Estimates, from a fitted model

For each compound: ML-estimated compression modulus [GPa]; ML-estimated Debye temperature [kelvin]
Cu<sub>3</sub>Pb<sub>2</sub> 68, 190
Y<sub>2</sub>Ru<sub>6</sub>Ge<sub>3</sub> 183, 350
BiBS<sub>3</sub> 30.3, 210
Co<sub>3</sub>SrRhO<sub>6</sub> 147, 390
BeTl<sub>3</sub>Sb<sub>3</sub>Se<sub>7</sub> 26.0, 150
NaCr<sub>4</sub>InO<sub>8</sub> 179, 520
Ge<sub>5</sub>S<sub>4</sub> 28.8, 260
Eu<sub>0.96</sub>Cu<sub>0.04</sub>Se 52, 230
Sr2Fe0.13Ni0.87Te0.91O6 143, 400
CoMoRuO<sub>6</sub> 122, 390
Zn<sub>0.85</sub>Mn<sub>0.15</sub>Se 62, 250
PrSb2Pt 92, 220
SrGa<sub>2</sub>Ag 52, 260
barium pyroborate 61, 270
Zr0.62Ti0.38O2 163, 590
Sc<sub>3</sub>FeO<sub>6</sub> 189, 630